Formula  Space group  Functional  Remark  Result
indium arsenide/MgS$_{0.625}$Se$_{0.1875}$Te$_{0.1875}$ interface, (001) orientation, at the in-plane lattice constant of InP  -  ML-HSE06 with spin–orbit coupling  this method failed a lab check  valence-band edge of InAs above that of MgS$_{0.625}$Se$_{0.1875}$Te$_{0.1875}$ 1.46 eV
C$_2$H$_4$LiNaO$_5$  P-1  ML-r2SCAN+rVV10  -  effective hole mass 11.3 mₑ